# Predictions of a model fitted to DFT for real and hypothetical materials (not simulated directly)

We ran ML-r²SCAN+rVV10 with HSE06 band edges on TiN(001) on CaMoO4(112) (scheelite structure) and found that its n-type Schottky barrier is 0.34 eV.
When gold(111) bonded to lithium gallate (100) is calculated with ML-r²SCAN+rVV10 with HSE06 band edges, the n-type Schottky barrier is 2.41 eV.
We ran ML-r²SCAN+rVV10 with HSE06 band edges on gallium(010) bonded to BaO-ended barium stannate (001) and found that its n-type Schottky barrier is -0.47 eV.
When Pt3Sn(111) bonded to sodium chloride (110) is calculated with ML-r²SCAN+rVV10 with HSE06 band edges, the n-type Schottky barrier is 3.39 eV.
We ran ML-r²SCAN+rVV10 with HSE06 band edges on yttrium(0001) bonded to tin dioxide (110) and found that its n-type Schottky barrier is -0.54 eV.
When Sr(111) on BaO(110) (rock salt structure) is calculated with ML-r²SCAN+rVV10 with HSE06 band edges, the n-type Schottky barrier is -0.09 eV.
We ran ML-r²SCAN+rVV10 with HSE06 band edges on rhodium(111) bonded to tungsten trioxide (010) and found that its n-type Schottky barrier is 0.05 eV.
We ran ML-r²SCAN+rVV10 with HSE06 band edges on Cu(111) on SnO(001) (litharge structure) and found that its n-type Schottky barrier is -0.34 eV.
When Os(0001) on Zr-ended SrZrO3(101) (orthorhombic perovskite structure) is calculated with ML-r²SCAN+rVV10 with HSE06 band edges, the n-type Schottky barrier is 2.34 eV.
We ran ML-r²SCAN+rVV10 with HSE06 band edges on sodium(110) bonded to yttrium tantalate (010) and found that its n-type Schottky barrier is 0.49 eV.
We ran ML-r²SCAN+rVV10 with HSE06 band edges on Cu3Au(111) bonded to copper aluminum oxide (01−12) and found that its n-type Schottky barrier is 1.75 eV.
When lead(001) bonded to yttrium fluoride (111) is calculated with ML-r²SCAN+rVV10 with HSE06 band edges, the n-type Schottky barrier is 4.05 eV.
We ran ML-r²SCAN+rVV10 with HSE06 band edges on Pd(111) on InTaO4(010) (wolframite structure) and found that its n-type Schottky barrier is 2.38 eV.
We ran ML-r²SCAN+rVV10 with HSE06 band edges on nickel monoaluminide (110) bonded to disilicon dinitride oxide (110) and found that its n-type Schottky barrier is 4.05 eV.
When cobalt(0001) bonded to sodium chloride (110) is calculated with ML-r²SCAN+rVV10 with HSE06 band edges, the n-type Schottky barrier is 2.52 eV.
We ran ML-r²SCAN+rVV10 with HSE06 band edges on Pt3Sn(111) on LaScO3(100) (orthorhombic perovskite structure) and found that its n-type Schottky barrier is 3.02 eV.
We ran ML-r²SCAN+rVV10 with HSE06 band edges on ruthenium(0001) bonded to lead tungstate (101) and found that its n-type Schottky barrier is 1.79 eV.
When lead(001) bonded to quartz-type germanium dioxide (0001) is calculated with ML-r²SCAN+rVV10 with HSE06 band edges, the n-type Schottky barrier is 0.18 eV.
We ran ML-r²SCAN+rVV10 with HSE06 band edges on CuAu(101) on GaN(10−10) (wurtzite structure) and found that its n-type Schottky barrier is 1.58 eV.
We ran ML-r²SCAN+rVV10 with HSE06 band edges on Ir(111) on Sr2TiO4(001) (K2NiF4 structure) and found that its n-type Schottky barrier is 1.28 eV.
We ran ML-r²SCAN+rVV10 with HSE06 band edges on CuZn(110) bonded to magnesium aluminate (001) and found that its n-type Schottky barrier is 3.49 eV.
When iron(110) bonded to magnesium oxide (110) is calculated with ML-r²SCAN+rVV10 with HSE06 band edges, the n-type Schottky barrier is 2.78 eV.
We ran ML-r²SCAN+rVV10 with HSE06 band edges on palladium(001) bonded to Al-ended lithium aluminate (101) and found that its n-type Schottky barrier is 3.73 eV.
When silver(111) bonded to magnesium aluminate (001) is calculated with ML-r²SCAN+rVV10 with HSE06 band edges, the n-type Schottky barrier is 3.26 eV.
We ran ML-r²SCAN+rVV10 with HSE06 band edges on hafnium(0001) bonded to bismuth oxide (−101) and found that its n-type Schottky barrier is 1.16 eV.
When aluminum(001) bonded to yttrium orthoaluminate (010) is calculated with ML-r²SCAN+rVV10 with HSE06 band edges, the n-type Schottky barrier is 3.20 eV.
When gallium(010) bonded to yttrium orthosilicate (001) is calculated with ML-r²SCAN+rVV10 with HSE06 band edges, the n-type Schottky barrier is 3.02 eV.
We ran ML-r²SCAN+rVV10 with HSE06 band edges on rhodium(001) bonded to cadmium fluoride (110) and found that its n-type Schottky barrier is 0.87 eV.
We ran ML-r²SCAN+rVV10 with HSE06 band edges on zirconium(0001) bonded to corundum-type indium oxide (0001) and found that its n-type Schottky barrier is -0.65 eV.
When copper(001) bonded to lanthanum oxychloride (001) is calculated with ML-r²SCAN+rVV10 with HSE06 band edges, the n-type Schottky barrier is 1.57 eV.
We ran ML-r²SCAN+rVV10 with HSE06 band edges on vanadium(110) bonded to lanthanum aluminate (11−20) and found that its n-type Schottky barrier is 1.08 eV.
When indium(101) bonded to rutile-type germanium dioxide (100) is calculated with ML-r²SCAN+rVV10 with HSE06 band edges, the n-type Schottky barrier is -0.34 eV.